Properties predicted by machine learning for real and hypothetical materials (not first-principles results)

We ran ML-r2SCAN+rVV10 on CrVO4-type InVO4(010)/tetragonal Sr4P2O(001) (remark: this method failed a lab check) and found that its W_sep is 1.33 J/m2.